Within ML-r2SCAN+rVV10, glassy Mg0.51Ge0.37Ti0.12O1.49 (remark: a learned potential made the glass) is found to have a Young's modulus of 104 GPa.
Within ML-r²SCAN, non-crystalline B19Co77La4 (remark: a learned potential made the glass; the modulus is about 15% above a fully relaxed glass's) is found to have a Young's modulus of 152 GPa.